Estimates for ideal, clean interfaces

Cu2SnS3(010)/rhombohedral LaAlO3(11-20) junction by ML-estimated r2SCAN+rVV10 → work of separation 1.06 J/m²
Sn(100)/LaCuOS(101) junction by ML-estimated r2SCAN+rVV10 (remark: this method failed a lab check: work of separation) → work of separation 0.79 J/m²
cubic ZrO2(110)/In4Sn3O12(001) junction by ML-estimated r2SCAN+rVV10 → work of separation 1.78 J/m²
Ir2Si(100)/In2S3(001) junction by ML-estimated r2SCAN+rVV10 (remark: this method failed a lab check: work of separation) → work of separation 1.9 J/m²